amorphous Sr78Al22 oxide was studied in an ML model of a learned potential, where its density (d) equals 4.12 g cm⁻³. Y3Nb on amorphous HfSiO4 was studied in ML-r²SCAN (remark: a learned potential made the glass), where its unrelaxed interfacial separation energy per unit area equals 3.18 J m⁻². The (001) surface of NaPt$_3$Hg$_5$ [Amm2] was studied in ML-r²SCAN, where its vacuum work function equals 3.74 eV. Within ML-r²SCAN+rVV10 with HSE06 band edges, the ML MoTe$_2$/Re (0001) interface (remark: this method failed a lab check) is found to have a Schottky barrier to the conduction band of 0.60 eV. amorphous S$_{34}$As$_{28}$Te$_{25}$Si$_{13}$ was studied in ML-r²SCAN with HSE06's shift (remark: a learned potential made the glass; this method failed a lab check), where its estimated Tauc band gap equals 1.14 eV. The (011) surface of magnesium bromide chloride [P2$_1$/m] was studied in ML-r²SCAN+rVV10, where its γ$_{surf}$ equals 0.28 J m⁻². MgGeSb$_2$C$_4$ [P6$_3$/mmc] (T/K = 300) was studied in ML-r²SCAN, where its κ$_L$ (isotopically pure) equals 23.9 W/(m·K). Within ML-r²SCAN+rVV10 with HSE06 band edges, I41/amd Mo2N(001) on P-421m BaS3(001) (remark: this method failed a lab check) is found to have a Schottky barrier to the conduction band of 0.91 eV. The Al_Ca–Ca_Al double antisite in CaAlCrO$_4$ [P-1] (charge: 0) was studied in ML-r²SCAN, where its swap energy ΔE$_{swap}$ for two nearby atoms equals 3.20 eV. Within ML-r²SCAN+rVV10, La2HgO4 [C2/m] is found to have a m$_e$* of 1.24 m_e. Within an ML model of the study of adsorption in HSE06+D4 (starting from r²SCAN's structures), the (112) surface of Cu2ErSn [I4/mmm] is found to have a Cl adsorption energy (HSE06+D4) of -2.37 eV. Within ML-r²SCAN, amorphous GaO$_{0.2}$N$_{0.86}$ (remark: a learned potential made the glass) is found to have an ε$_s$ of 12.0. Within ML-r²SCAN, the interface between Nb$_3$Te and Si (100) is found to have an interface energy E$_{int}$ of 0.60 J m⁻². KScTe2 [P63/mmc] was studied in ML-r²SCAN, where its ε$_∞$ (r2SCAN) equals 6.92. BaAl$_2$Te$_2$Se$_2$ [Cccm] was studied in ML-HSE, where its high-frequency dielectric constant equals 5.33. The Li interstitial in CuAlSnS$_4$ [I-4] was studied in an ML model of the study of a defect (r²SCAN, against HSE06's band edges, with one trapped carrier's self-interaction removed) (remark: further charges may be stable), where its E$_{form}$ (mid-gap Fermi level, growth conditions favoring the defect) equals 0.62 eV. monolayer arsenene on NiSi2(110) was studied in ML-r²SCAN+rVV10, where its unrelaxed separation energy per unit area equals 0.63 J m⁻². Within an ML model of a learned potential, amorphous As38Pt18Se44 is found to have a density (d) of 4.64 g cm⁻³. Within ML-r²SCAN, amorphous Fe$_{76}$B$_{14}$Si$_{10}$ (remark: a learned potential made the glass; the modulus is about 15% above a fully relaxed glass's) is found to have a modulus of elasticity of 167 GPa. GeMo$_2$N$_4$ [Pmn2$_1$] was studied in ML-r²SCAN, where its intraband plasma frequency equals 1.41 eV. BaPt$_2$O$_5$ [Pnma] was studied in ML-r²SCAN, where its m$_h$* equals 3.09 m_e. An O vacancy in C$_7$H$_7$N$_3$O$_2$ [Pc] was studied in ML-DD-RSH-CAM (remark: further charges may be stable), where its (+1/0) level relative to the valence band maximum equals 0.89 eV. Within ML-r²SCAN, the Os$_3$La–Al$_2$O$_3$ interface, with 4.5 interfacial O atoms per nm² (remark: a learned potential made the glass) is found to have an unrelaxed interfacial separation energy per unit area of 2.24 J m⁻². I4/mcm BaTe2(112) on Fm-3m Mg2Si(110) was studied in ML-r²SCAN+rVV10 with HSE06 band edges, where its ΔE$_v$ (BaTe$_2$ relative to Mg$_2$Si) equals -0.33 eV. Within ML-r²SCAN, the (001) surface of LaIr$_2$GaSn [P4/nmm] is found to have a vacuum work function of 3.33 eV. Within ML-r²SCAN+rVV10, amorphous Si11Se70S19 (remark: a learned potential made the glass) is found to have a per-atom formation energy of -0.08 eV per atom. The (20-1) surface of Na2Zn3SnP4 [Cm] was studied in ML-r²SCAN, where its γ$_{surf}$ equals 0.49 J m⁻². Sr$_3$CaPtO$_6$ [R-3c] was studied in ML-HSE, where its estimated band gap equals 4.30 eV. HfPt3 on SiGe(110) was studied in ML-r²SCAN, where its interface energy E$_{int}$ equals 0.72 J m⁻². the ML GaSe/Ca$_2$N interface was studied in ML-r²SCAN+rVV10 with HSE06 band edges (remark: this method failed a lab check), where its Schottky barrier to the conduction band equals 0.59 eV. Within ML-r²SCAN, Hf at infinite dilution in face-centered cubic zinc is found to have an enthalpy of solution from the pure element of -0.21 eV. P4/nmm BaHBr(101) on Fm-3m RbF(100) was studied in ML-r²SCAN+rVV10 with HSE06 band edges, where its ΔE$_v$ (BaHBr relative to RbF) equals 2.86 eV.